ML-r2SCAN+rVV10 gives a neutral vacant Mo site in Mo2Se5 (C2/m) (Mo-rich) a defect formation energy of 4.14 eV.
ML-PBEsol predicts that Ca4PdGa3 (001) (Pmm2) has a surface energy of 0.51 J/m².
ML-r²SCAN gives YZrTe (P4/nmm) a shear modulus of 37.8 GPa.
ML-r2SCAN+rVV10 with HSE06 band edges gives Ca4Sb2O(001) [I4/mmm] on LaN(100) [Fm-3m] a valence offset (film less substrate) of 0.64 eV.